Neural-network predictions for known or invented materials (not first-principles results):

TiS₈As₂ in Cmce, (111) slab, from the bulk band edges by ML-r²SCAN+rVV10 -> valence band maximum below the vacuum level 5.65 eV
Cu₃GeMo₆O₁₆ in R3̄m by ML-r²SCAN -> bulk elastic modulus 182 GPa